Surrogate-model predictions

estimated r2SCAN+rVV10 gives a P63/mmc ZrNi3(10-11)/P63/mmc Ru(0001) stack a work of separation W_sep of 4.31 J m-2.
estimated r2SCAN+rVV10 predicts that a Pm-3m VTc(110)/R-3m KYS2(10-14) stack (remark: this method failed a lab check: work of separation) has a work of separation W_sep of 1.31 J m-2.
estimated r2SCAN+rVV10 gives a Pm-3n Cr3Si(110)/F-43m ScPdSb(110) stack (remark: this method failed a lab check: work of separation) a work of separation W_sep of 3.28 J m-2.
estimated r2SCAN+rVV10 gives a Pm-3m LaCd(110)/Fm-3m Rb2Se(110) stack (remark: this method failed a lab check: work of separation) a work of separation W_sep of 0.87 J m-2.
estimated r2SCAN+rVV10 predicts that a Pnma Sn2S3(101)/Fm-3m CaF2(110) stack has a work of separation W_sep of 0.25 J m-2.
estimated r2SCAN+rVV10 predicts that a Fm-3m CoSi2(111)/I4/m Ti4O5(101) stack has a work of separation W_sep of 3.66 J m-2.
estimated r2SCAN+rVV10 gives a P63/mcm Y5Ge3(10-10)/Pa-3 ZnSe2(110) stack (remark: this method failed a lab check: work of separation) a work of separation W_sep of 3.42 J m-2.
estimated r2SCAN+rVV10 gives an I4/mcm Mo2B(211)/P6/mmm ZrB2(10-11) stack a work of separation W_sep of 4.38 J m-2.